Surrogate-model predictions

We ran surrogate HSE06 on zirconium in place of one indium atom beside sulfur in place of one oxygen atom in bixbyite In2O3 (remark: shallow levels aren't counted) and found that its ε(+5/+3) − E_V is 0.56 eV.

We ran ML-HSE06 on B on Al's site next to La on Al's site in α-Al2O3 (remark: shallow levels aren't counted) and found that its -2/-4 ionization level above the VBM is 8.04 eV.